# Properties predicted by machine learning for materials that may not exist (not simulated directly)

ML-r2SCAN meta-GGA run on CsAl2SnMoAsO9 (Pc, no. 7) finished: estimated band gap including spin-orbit coupling = 1.48 eV
ML-r2SCAN meta-GGA run on C14H12N2O5 (P4/nmm, no. 129) finished: ρ_calc = 1.52 g cm⁻³